{"formula": "AgSbO3", "sg": "Pmma", "case": "(001) surface", "xc": "ML-r²SCAN", "γ_surf [J m⁻²]": 0.73}